Surrogate-model predictions

We ran ML-r2SCAN+rVV10 on Hf(0001) on NaTaO3(001) (orthorhombic perovskite structure) (remark: this method failed a lab check: a work of adhesion's change between two substrates) and found that its work of separation is 2.39 J/m². When HfN(110) with a Zr(0001) overlayer is calculated with ML-r2SCAN+rVV10 (remark: this method has passed no lab check, and failed one on pairs that react), the work of separation is 4.1 J/m².